Learned estimates of DFT results for materials that may not exist

Q: What does ML-HSE06 + spin-orbit coupling give for an In$_{0.875}$Ga$_{0.125}$As/Al$_{0.5}$Ga$_{0.5}$As heterostructure, (110) orientation, at the in-plane lattice constant of GaAs (remark: this method failed a lab check)?
A: The valence band offset E$_{v}$(In$_{0.875}$Ga$_{0.125}$As) − E$_{v}$(Al$_{0.5}$Ga$_{0.5}$As) is 0.65 eV.

Task: estimate the ML-HSE06 + spin-orbit coupling result for an In$_{0.1875}$Al$_{0.1875}$Ga$_{0.625}$As$_{0.5}$Sb$_{0.5}$/In$_{0.5}$Al$_{0.5}$As$_{0.75}$Sb$_{0.25}$ heterostructure, (110) orientation, at the in-plane lattice constant of In$_{0.3125}$Ga$_{0.6875}$As (remark: this method failed a lab check).
Answer: valence band offset E$_{v}$(In$_{0.1875}$Al$_{0.1875}$Ga$_{0.625}$As$_{0.5}$Sb$_{0.5}$) − E$_{v}$(In$_{0.5}$Al$_{0.5}$As$_{0.75}$Sb$_{0.25}$) 0.27 eV

Task: estimate the ML-HSE06 + spin-orbit coupling result for an Al$_{0.875}$Ga$_{0.125}$As/Al$_{0.3125}$Ga$_{0.6875}$As$_{0.75}$Sb$_{0.25}$ heterostructure, (001) orientation, at the in-plane lattice constant of GaAs (remark: this method failed a lab check).
Answer: valence band offset E$_{v}$(Al$_{0.875}$Ga$_{0.125}$As) − E$_{v}$(Al$_{0.3125}$Ga$_{0.6875}$As$_{0.75}$Sb$_{0.25}$) -0.76 eV

Q: What does ML-HSE06 + spin-orbit coupling give for GaAs0.6875Sb0.3125/GaAs0.75P0.25 on GaAs(110) (remark: this method failed a lab check)?
A: The valence band offset E$_{v}$(GaAs$_{0.6875}$Sb$_{0.3125}$) − E$_{v}$(GaAs$_{0.75}$P$_{0.25}$) is 0.58 eV.

Q: What does ML-HSE06 + spin-orbit coupling give for an AlAs$_{0.4375}$Sb$_{0.5625}$/In$_{0.125}$Al$_{0.875}$As$_{0.4375}$P$_{0.5625}$ heterostructure, (001) orientation, at the in-plane lattice constant of InP (remark: this method failed a lab check)?
A: The valence band offset E$_{v}$(AlAs$_{0.4375}$Sb$_{0.5625}$) − E$_{v}$(In$_{0.125}$Al$_{0.875}$As$_{0.4375}$P$_{0.5625}$) is 0.54 eV.

Q: What does ML-HSE06 + spin-orbit coupling give for an InP$_{0.5625}$Sb$_{0.4375}$/AlSb heterostructure, (001) orientation, at the in-plane lattice constant of In$_{0.625}$Al$_{0.375}$As (remark: this method failed a lab check)?
A: The valence band offset E$_{v}$(InP$_{0.5625}$Sb$_{0.4375}$) − E$_{v}$(AlSb) is 0.01 eV.

Q: What does ML-HSE06 + spin-orbit coupling give for an In$_{0.5625}$Al$_{0.4375}$As/GaAs$_{0.5625}$Sb$_{0.4375}$ heterostructure, (001) orientation, at the in-plane lattice constant of InP (remark: this method failed a lab check)?
A: The valence band offset E$_{v}$(In$_{0.5625}$Al$_{0.4375}$As) − E$_{v}$(GaAs$_{0.5625}$Sb$_{0.4375}$) is -0.60 eV.

Task: estimate the ML-HSE06 + spin-orbit coupling result for a Si$_{0.09375}$Ge$_{0.90625}$/In$_{0.4375}$Al$_{0.3125}$Ga$_{0.25}$As heterostructure, (001) orientation, at the in-plane lattice constant of Ge (remark: this method failed a lab check).
Answer: valence band offset E$_{v}$(Si$_{0.09375}$Ge$_{0.90625}$) − E$_{v}$(In$_{0.4375}$Al$_{0.3125}$Ga$_{0.25}$As) 0.53 eV

Q: What does ML-HSE06 + spin-orbit coupling give for Hg0.5625Zn0.4375Se/GaAs0.0625Sb0.9375 on MgS0.3125Se0.6875(001) (remark: this method failed a lab check)?
A: The valence band offset E$_{v}$(Hg$_{0.5625}$Zn$_{0.4375}$Se) − E$_{v}$(GaAs$_{0.0625}$Sb$_{0.9375}$) is -1.11 eV.

Q: What does ML-HSE06 + spin-orbit coupling give for an In$_{0.9375}$Ga$_{0.0625}$Sb/Al$_{0.125}$Ga$_{0.875}$Sb heterostructure, (001) orientation, at the in-plane lattice constant of InP$_{0.1875}$Sb$_{0.8125}$ (remark: this method failed a lab check)?
A: The valence band offset E$_{v}$(In$_{0.9375}$Ga$_{0.0625}$Sb) − E$_{v}$(Al$_{0.125}$Ga$_{0.875}$Sb) is -0.07 eV.

Task: estimate the ML-HSE06 + spin-orbit coupling result for InAs0.9375P0.0625/Al0.1875Ga0.8125As0.3125Sb0.6875 on InP(001) (remark: this method failed a lab check).
Answer: valence band offset E$_{v}$(InAs$_{0.9375}$P$_{0.0625}$) − E$_{v}$(Al$_{0.1875}$Ga$_{0.8125}$As$_{0.3125}$Sb$_{0.6875}$) -0.38 eV

Task: estimate the ML-HSE06 + spin-orbit coupling result for an Al$_{0.3125}$Ga$_{0.6875}$P$_{0.8125}$Sb$_{0.1875}$/Al$_{0.3125}$Ga$_{0.6875}$As heterostructure, (110) orientation, at the in-plane lattice constant of Ge (remark: this method failed a lab check).
Answer: valence band offset E$_{v}$(Al$_{0.3125}$Ga$_{0.6875}$P$_{0.8125}$Sb$_{0.1875}$) − E$_{v}$(Al$_{0.3125}$Ga$_{0.6875}$As) 0.02 eV